We used a machine-learned model to estimate what the named method would give for every value below; these are not calculations or measurements. Some random noise has been added.

With exchange and correlation described by surrogate r2SCAN, the segregation energy for an interface between amorphous Sn$_{0.6}$Zn$_{0.4}$O$_{1.6}$ and Si (100) containing antimony occupying one Si site (remark: an idealized interface; a learned potential made the glass) is -1.2 eV.
Note that the surrogate r2SCAN solute segregation energy (energy with the dopant at its preferred interface site less that with it in the semiconductor) for the Zr_i defect sitting between the CaGe (CrB type) film and the Si (100) surface (remark: an idealized interface) is -1.7 eV.
The dopant segregation energy (positive if the dopant prefers the semiconductor interior to every interface site) obtained with surrogate r2SCAN for substitutional gallium on the Si site at the buried interface of Ta$_{2}$AlC (MAX phase)-covered Si (111) (remark: an idealized interface) is -1.1 eV.
With exchange and correlation described by surrogate r2SCAN, the interfacial dopant segregation energy for an interface between NbNi$_{3}$ and SiGe (100) containing substitutional gallium on the Si site (remark: an idealized interface) is -0.8 eV.
We consider one tin atom in place of a host Ge atom placed at the amorphous Tm$_{0.9}$Zn$_{0.1}$O$_{1.45}$-on-Ge (100) interface (remark: an idealized interface; a learned potential made the glass), for which the surrogate r2SCAN segregation energy (final minus initial energy as the dopant leaves the semiconductor interior for the best interface site) is -0.18 eV.
Density functional theory with surrogate r2SCAN puts the best-site segregation energy for the F_i defect at the plane of contact between amorphous Si$_{0.9}$Ge$_{0.1}$O$_{2}$ and Si (100) (remark: an idealized interface; a learned potential made the glass) at -3.9 eV.
For the interfacial segregation energy (energy at the preferred interface site, taking the semiconductor interior as zero) of the gold interstitial at the Si (111) face beneath a layer of PdTe (remark: an idealized interface), surrogate r2SCAN yields -2.3 eV.
For an extra manganese atom between lattice sites placed at the amorphous Hf$_{0.7}$Al$_{0.3}$O$_{1.59}$N$_{0.18}$-on-SiGe (100) interface (remark: an idealized interface; a learned potential made the glass), we find the surrogate r2SCAN segregation energy (dopant energy at the best interface site minus that inside the semiconductor) to be -0.2 eV.
Note that the surrogate r2SCAN interfacial segregation energy for one vanadium atom in an interstitial position in the interfacial region of Ni$_{2}$B/Si (111) (remark: an idealized interface) is -1.72 eV.
Within surrogate r2SCAN, the dopant segregation energy (positive if the dopant prefers the semiconductor interior to every interface site) for Ca on SiGe (100) with one zirconium atom in an interstitial position at the interface (remark: an idealized interface) comes to about -1.07 eV.
For the interface segregation energy of Ta on Si (100) with an interstitial scandium atom at the interface (remark: an idealized interface), surrogate r2SCAN yields -2.0 eV.
Evaluating the interfacial dopant segregation energy for beryllium occupying one Ge site at the interface of Ge (110) with an overlayer of Mo$_{3}$Si (remark: an idealized interface) with surrogate r2SCAN gives -0.7 eV.
